Estimates for ideal, clean interfaces

Calculations on Pnma NdRhO3(100) on Fm-3m CdF2(110) with ML-r²SCAN+rVV10 yield a work of separation of 1.62 J/m². Calculations on Ti2Se(010) [Pnnm] deposited on BAs(111)A [F-43m] with ML-r²SCAN+rVV10 (remark: this method failed a lab check: work of separation) yield a work of separation of 3.07 J/m². Calculations on NiB(010) [Cmcm] deposited on RbAu(100) [Pm-3m] with ML-r²SCAN+rVV10 (remark: this method failed a lab check: work of separation) yield a work of separation of 1.31 J/m². With ML-r²SCAN+rVV10, we obtain for LaMg2(111) [Fd-3m] deposited on ZrB12(111) [Fm-3m] a work of separation of 4.58 J/m². Calculations on Pm-3m ErMg(111) on Pnma YAlO3(110) with ML-r²SCAN+rVV10 (remark: this method failed a lab check: work of separation) yield a work of separation of 2.23 J/m². Calculations on Fm-3m Th(111) on P63/mmc Cd(0001) with ML-r²SCAN+rVV10 yield a work of separation of 1.81 J/m². With ML-r²SCAN+rVV10, we obtain for BaSnF6(10-10) [R-3] deposited on B6O(01-12) [R-3m] a work of separation of 1.95 J/m². With ML-r²SCAN+rVV10, we obtain for BaBr2(001) [Pnma] deposited on HfS2(0001) [P-3m1] a work of separation of 0.26 J/m². Calculations on Gd2BiO2(001) [I4/mmm] deposited on La4Ti3O12(10-14) [R-3] with ML-r²SCAN+rVV10 (remark: this method failed a lab check: work of separation) yield a work of separation of 2.11 J/m². With ML-r²SCAN+rVV10, we obtain for Cmcm CaTi2O4(010) on I4/mmm In(001) a work of separation of 1.31 J/m². Calculations on V3S(110) [I-42m] deposited on TiTe2(0001) [P-3m1] with ML-r²SCAN+rVV10 yield a work of separation of 1.32 J/m². With ML-r²SCAN+rVV10, we obtain for Hf(10-10) [P6_3/mmc] deposited on ThSiO4(110) [I4_1/amd] (remark: this method failed a lab check: work of separation) a work of separation of 2.03 J/m². Calculations on ZnSiAs2(100) [I-42d] deposited on KMgH3(100) [Pm-3m] with ML-r²SCAN+rVV10 yield a work of separation of 0.98 J/m². Calculations on Hf(0001) [P6_3/mmc] deposited on RbLaO2(10-14) [R-3m] with ML-r²SCAN+rVV10 (remark: this method failed a lab check: work of separation) yield a work of separation of 1.16 J/m². With ML-r²SCAN+rVV10, we obtain for P63/mmc WS2(0001) on R-3m MgCN2(01-12) a work of separation of 0.33 J/m². Calculations on Mg(0001) on ReB2(11−20) (rhenium diboride structure) with ML-r²SCAN+rVV10 (remark: this method has passed no lab check, and failed one on pairs that react) yield a work of separation of 2.97 J/m². Calculations on WSi2(110) [I4/mmm] deposited on K2S(111) [Fm-3m] with ML-r²SCAN+rVV10 (remark: this method failed a lab check: work of separation) yield a work of separation of 0.47 J/m². With ML-r²SCAN+rVV10, we obtain for the TiN(001)/CuAl2-structured Ta2Si(112) interface (remark: this method has passed no lab check, and failed one on pairs that react) a work of separation of 2.74 J/m². With ML-r²SCAN+rVV10, we obtain for TiW(100) [Fd-3m] [bcc (100)] deposited on SiC(111)A [F-43m] (remark: this method failed a lab check: work of separation) a work of separation of 5.24 J/m². Calculations on BaAg5(10-10) [P6/mmm] deposited on ScPt(110) [Pm-3m] with ML-r²SCAN+rVV10 yield a work of separation of 1.83 J/m². With ML-r²SCAN+rVV10, we obtain for the TiN(001)/γ-LiAlO2-structured LiAlO2(100) interface (remark: this method failed a lab check: a work of adhesion's change between two substrates) a work of separation of 0.78 J/m². With ML-r²SCAN+rVV10, we obtain for P4/nmm Ta2Se(001) on P63/mmc Os(0001) a work of separation of 1.46 J/m². Calculations on VTc(100) [Pm-3m] deposited on KTbS2(0001) [R-3m] with ML-r²SCAN+rVV10 (remark: this method failed a lab check: work of separation) yield a work of separation of 0.43 J/m². With ML-r²SCAN+rVV10, we obtain for NiSi(111) [Pnma] deposited on FeRh(110) [Pm-3m] a work of separation of 3.76 J/m².